# Approximate values from a learned model for real and hypothetical materials

Q: What does ML-r2SCAN give for La2ZrMn4Ge2O13 (space group P-6c2, no. 188)?
A: The formation energy with spin-orbit coupling is -2.64 eV/atom.

Q: What does ML-r2SCAN+rVV10 give for CsTl2GaCl6 (space group Fmm2, no. 42)?
A: The formation energy with spin-orbit coupling is -1.54 eV/atom.

Task: estimate the ML-r2SCAN result for Sr2Pt3InGe4 (space group P-4m2, no. 115).
Answer: formation energy with spin-orbit coupling -0.72 eV/atom

Task: estimate the ML-r2SCAN+rVV10 result for Sb5H5Br18Cl12 (space group C2/m, no. 12).
Answer: formation energy with spin-orbit coupling -0.71 eV/atom

Task: estimate the ML-r2SCAN result for NdPdSi (space group I4_1md, no. 109).
Answer: formation energy with spin-orbit coupling -1.00 eV/atom

Q: What does ML-r2SCAN give for LiBi5S2O13 (space group R-3, no. 148)?
A: The formation energy with spin-orbit coupling is -1.28 eV/atom.

Task: estimate the ML-r2SCAN+rVV10 result for Ba5SSe4 (space group C2, no. 5).
Answer: formation energy with spin-orbit coupling -2.41 eV/atom

Task: estimate the ML-r2SCAN result for Hf6PdSb2 (space group P-62m, no. 189).
Answer: formation energy with spin-orbit coupling -0.54 eV/atom

Q: What does ML-r2SCAN give for Sr2Pt3Ni6 (space group P-62m, no. 189)?
A: The formation energy with spin-orbit coupling is -0.24 eV/atom.

Q: What does ML-r2SCAN give for Nb4InScC2 (space group P-6m2, no. 187)?
A: The formation energy with spin-orbit coupling is -0.53 eV/atom.

Task: estimate the ML-r2SCAN+rVV10 result for Cs2FeGeTe4 (space group Cmcm).
Answer: formation energy with spin-orbit coupling -0.62 eV/atom

Task: estimate the ML-r2SCAN result for MgPdIn2 (space group P2_1/m, no. 11).
Answer: formation energy with spin-orbit coupling -0.41 eV/atom